KNaSi2O5 (P21), at 300 K / ML-r2SCAN meta-GGA / wavenumber below which vibrational modes carry 50% of the heat current 82.5 1/cm
Sr3Cd2Be5Te10 (P1), Sb on Te's site / ML-r2SCAN+rVV10, against HSE06's band edges / min(ET − EV, EC − ET) for the deepest defect level 0.70 eV